Rough figures, taken from calculations and perturbed at random.

For the E_seg (bulk → site) for a substitutional gallium impurity at the a-Ti₀.₃₃(Si,Ge)0.67-on-Si₀.₅Ge₀.₅ contact (sample 2, atomic plane 1, Si site 1, first shell of 2 Ge and 2 Si), the approximate r2SCAN (Ansatz, unrelaxed) value is about -0.08 eV.
In approximate HSE06+SOC, the E_seg (bulk → site) associated with As for Ge in plane 5 (site 3, with 2 Ge and 2 Si as neighbours) at a contact of amorphous Ti0.50(Si,Ge)0.50 on Si0.5Ge0.5, sample 22 is -0.3 eV.
Next is substitutional Sb on Si site 4 (2 Ni and 2 Si neighbors) in layer 1 of the a-Ni₀.₅₀Si₀.₅₀/Si interface (sample 4), where approximate r2SCAN (VASP, relaxed) puts the E_seg (bulk → site) at about -1.0 eV.
Turning to S for Si in plane 1 (site 5, with 6 Ti and 2 Si as neighbours) at a contact of amorphous Ti0.50Si0.50 on Si, wide sample 8, the approximate r2SCAN (VASP, relaxed) E_seg (bulk → site) amounts to about -2.3 eV.
We report the approximate HSE06+SOC E_seg (bulk → site) for silicon contacted by amorphous Ti₀.₅₀Si₀.₅₀ (sample 14) with Ga in place of Si at site 4 of plane 3 (4 neighboring Si atoms) as -1.18 eV.
Applied to P_Si on the film side of the a-Ni₀.₅₀Si₀.₅₀/Si contact (sample 2, site 4, coordinated by 6 Ni), approximate r2SCAN (VASP, relaxed, force limit: 0.01) gives the E_seg (bulk → site) as about -0.53 eV.
